# Estimates from a network trained on simulations (not calculations)

ML-r²SCAN, quasi-harmonic to first order gives AuS2N2O8F5 in C2 a mean linear thermal expansion coefficient at 300 K from r2SCAN of 27.9 ppm/°C.

ML-r2SCAN gives a (10-1)-oriented surface of Hf5AlC6 in C2/m, No. 12 a workfunction of 4.38 eV.

ML-r2SCAN gives SrMg3Zn12S16 in I-43m, No. 217 an electron effective mass of 0.240 m₀.

ML-r2SCAN predicts that Y15Sc5NbGa15 in P3m1 has a ΔEf of -0.57 eV per atom.